Output of a DFT surrogate.

ML-r2SCAN+U gives Ni3CoPa2O9 (space group Pm) (at 300 K) an isotopically pure lattice thermal conductivity of 4.7 W/m·K.
ML-DFT (r2SCAN) predicts that MnMo<sub>2</sub>O<sub>4</sub> (space group Fd-3m) (temperature: 300) has a r2SCAN-BTE orientationally averaged lattice thermal conductivity at 300 K in the isotopically pure limit of 22.8 W/m·K.
ML-DFT (r2SCAN) predicts that CaZn<sub>3</sub>O<sub>4</sub> (space group Amm2) has a r2SCAN-BTE orientationally averaged lattice thermal conductivity at 300 K in the isotopically pure limit of 11.6 W/m·K.
ML-DFT (r2SCAN) gives CoFeIn<sub>2</sub>AlO<sub>7</sub> (space group P6<sub>3</sub>mc) (temperature: 300) a r2SCAN-BTE orientationally averaged lattice thermal conductivity at 300 K in the isotopically pure limit of 13.2 W/m·K.
ML-r2SCAN+rVV10 predicts that Cs<sub>2</sub>Mn<sub>3</sub>O<sub>4</sub> (space group Ibam) (at 300 K) has an isotopically pure lattice thermal conductivity of 2.23 W/m·K.
ML-r2SCAN+rVV10 predicts that Cs2Zn2InGaSe6 (space group I-4m2) has a r2SCAN-BTE orientationally averaged lattice thermal conductivity at 300 K in the isotopically pure limit of 1.14 W/m·K.
ML-DFT (r2SCAN) gives Nb<sub>2</sub>ZnN<sub>18</sub> (space group P3) (at 300 K) an isotopically pure lattice thermal conductivity of 0.95 W/m·K.
ML-DFT (r2SCAN) predicts that CaTi(ScO<sub>3</sub>)<sub>2</sub> (space group R-3) (at 300 K) has an isotopically pure lattice thermal conductivity of 7.1 W/m·K.
ML-r2SCAN+rVV10 gives BaAgBiTe<sub>3</sub> (space group P-1) (at 300 K) an isotopically pure lattice thermal conductivity of 0.62 W/m·K.
ML-DFT (r2SCAN) gives SrTiSiSnO<sub>6</sub> (space group Pmmn) (at 300 K) an isotopically pure lattice thermal conductivity of 2.84 W/m·K.
ML-r2SCAN+rVV10 predicts that Fe<sub>3</sub>RuS<sub>8</sub> (space group P2/m) (at 300 K) has an isotopically pure lattice thermal conductivity of 42 W/m·K.
ML-DFT (r2SCAN) gives YbGaO<sub>3</sub> (space group P6<sub>3</sub>cm) a r2SCAN-BTE orientationally averaged lattice thermal conductivity at 300 K in the isotopically pure limit of 13.2 W/m·K.
ML-r2SCAN+rVV10 gives SrNd2Se4 (space group I-42d) (at 300 K) an isotopically pure lattice thermal conductivity of 1.50 W/m·K.
ML-DFT (r2SCAN) gives rhombohedral erbium oxide fluoride (at 300 K) an isotopically pure lattice thermal conductivity of 6.8 W/m·K.
ML-r2SCAN+rVV10 predicts that AlSi<sub>8</sub>HgAs<sub>3</sub>P<sub>4</sub> (space group P2<sub>1</sub>) (temperature: 300) has a r2SCAN-BTE orientationally averaged lattice thermal conductivity at 300 K in the isotopically pure limit of 5.9 W/m·K.
ML-r2SCAN+rVV10 predicts that Mg<sub>2</sub>BiO<sub>2</sub>(AsO<sub>4</sub>) (space group Cmc2<sub>1</sub>) has a r2SCAN-BTE orientationally averaged lattice thermal conductivity at 300 K in the isotopically pure limit of 2.77 W/m·K.